Estimates for ideal, clean interfaces

We ran surrogate r²SCAN+rVV10 on P63/mmc Ru(0001) on R-3m CaCN2(11-20) (remark: this method failed a lab check: work of separation) and found that its work of separation is 1.1 J/m².

When tetragonal PdHg(110) on cubic yttrium dihydride (111) is calculated with surrogate r²SCAN+rVV10, the work of separation is 1.7 J/m².

When cubic TmMg(100) on monoclinic strontium germanate (11-1) is calculated with surrogate r²SCAN+rVV10 (remark: this method failed a lab check: work of separation), the work of separation is 1.9 J/m².

When Pm-3m ZrRu(110) on R-3m KLaTe2(10-14) is calculated with surrogate r²SCAN+rVV10 (remark: this method failed a lab check: work of separation), the work of separation is 1.4 J/m².

When hexagonal magnesium(0001) on β-Ta2N(0001) is calculated with surrogate r²SCAN+rVV10, the work of separation is 3.2 J/m².

We ran surrogate r²SCAN+rVV10 on bcc vanadium(110) on cubic yttrium dodecaboride (110) and found that its work of separation is 5.8 J/m².

We ran surrogate r²SCAN+rVV10 on C49 zirconium disilicide (010) on L12 VRh3(100) and found that its work of separation is 6.2 J/m².

When AgMg(110) on MoN-ended MoN(11−20) (δ-MoN structure) is calculated with surrogate r²SCAN+rVV10 (remark: this method has passed no lab check, and failed one on pairs that react), the work of separation is 2.3 J/m².

We ran surrogate r²SCAN+rVV10 on indium oxide (11−20) (corundum type) with a sodium(110) overlayer (remark: this method failed a lab check: a work of adhesion's change between two substrates) and found that its work of separation is 1.5 J/m².

We ran surrogate r²SCAN+rVV10 on cubic lanthanum dihydride (111) on marcasite-type nickel diantimonide (010) and found that its work of separation is 1.5 J/m².

When tetragonal La2Pd2O5(100) on monoclinic ScAl3N4(010) [wurtzite (11-20)] is calculated with surrogate r²SCAN+rVV10, the work of separation is 1.3 J/m².

We ran surrogate r²SCAN+rVV10 on CuPd(110) on TiSi2(010) (C49 structure) (remark: this method has passed no lab check, and failed one on pairs that react) and found that its work of separation is 3.7 J/m².

When bcc vanadium(100) on orthorhombic copper germanium telluride (121) is calculated with surrogate r²SCAN+rVV10, the work of separation is 3 J/m².

When cubic indium phosphide (110) on half-Heusler NdPdBi(110) is calculated with surrogate r²SCAN+rVV10, the work of separation is 1.3 J/m².

We ran surrogate r²SCAN+rVV10 on tetragonal Hf3Te2(001) on tetragonal iron platinum (100) and found that its work of separation is 1.4 J/m².

When cubic Co2MnGa(110) on cubic potassium zinc fluoride (110) is calculated with surrogate r²SCAN+rVV10 (remark: this method failed a lab check: work of separation), the work of separation is 1 J/m².